crystal & space group & case & functional & work function Φ [eV] \\
\hline
Ti2ReBe & P4/mmm & (100) surface & ML-r2SCAN & 3.81 \\